La9Ce6In4Te6S5 [#216] | ML-r²SCAN+rVV10 | reflectance R(λ_dip) 27.8 %
Sc3Cu11Ir6PdAu4 [R-3m] | ML-DFT-r2SCAN | reflectance R(λ_dip) 54.6 %
LaCo6Sn4 [P-6m2] | ML-DFT-r2SCAN | reflectance R(λ_dip) 44.3 %
Sr2PdPt4Ga3 [#99] | ML-DFT-r2SCAN | reflectance R(λ_dip) 49.6 %
Zr3RuCu2 [#10] | ML-DFT-r2SCAN | reflectance R(λ_dip) 42.2 %
BaAgIn2Sn [#107] | ML-DFT-r2SCAN | reflectance R(λ_dip) 54.6 %
ScNi9Sn2 [P4/mmm] | ML-DFT-r2SCAN | reflectance R(λ_dip) 46.8 %
NbBSe [#164] | ML-DFT-r2SCAN | reflectance R(λ_dip) 38.4 %
Pt3Sn [#139] | ML-DFT-r2SCAN | reflectance R(λ_dip) 55.9 %
Ba8PdPt2Sb [#10] | ML-DFT-r2SCAN | reflectance R(λ_dip) 22.7 %
GaNb2W [#123] | ML-DFT-r2SCAN | reflectance R(λ_dip) 52.6 %
DyP2 [#141] | ML-DFT-r2SCAN | reflectance R(λ_dip) 36.3 %
Nb6CoBi2 [P-62m] | ML-DFT-r2SCAN | reflectance R(λ_dip) 50.4 %
LiMn3Se4F2 [#164] | ML-r²SCAN+rVV10 | reflectance R(λ_dip) 22.5 %
Sc2Sb3Te3Pd6Se6 [P63/mmc] | ML-r²SCAN+rVV10 | reflectance R(λ_dip) 45.4 %
Zn2NiAl6Si4 [#115] | ML-DFT-r2SCAN | reflectance R(λ_dip) 54.6 %
Ba2Y4NiSe10 [P-3m1] | ML-r²SCAN+rVV10 | reflectance R(λ_dip) 17.3 %
SrLaZn3InPt2 [#115] | ML-DFT-r2SCAN | reflectance R(λ_dip) 41.0 %
Pt4Cu [Pm-3m] | ML-DFT-r2SCAN | reflectance R(λ_dip) 67.2 %
Sc3Fe3Ga2As [P-62m] | ML-DFT-r2SCAN | reflectance R(λ_dip) 44.5 %
Ba2Zr2O5 [Imma] | ML-DFT-r2SCAN | reflectance R(λ_dip) 12.4 %
Sc4Ta3Cd3Co16Ni [P-4m2] | ML-DFT-r2SCAN | reflectance R(λ_dip) 53.0 %
Y3Ni2PdIn3 [#189] | ML-DFT-r2SCAN | reflectance R(λ_dip) 48.0 %
TiNbAuPd [Pmmm] | ML-DFT-r2SCAN | reflectance R(λ_dip) 46.2 %